## monoclinic Ba8Sc8O19 (barium scandium oxide) in Cm, #8
ML-r2SCAN meta-GGA results
elastic constant (C13): 65 GPa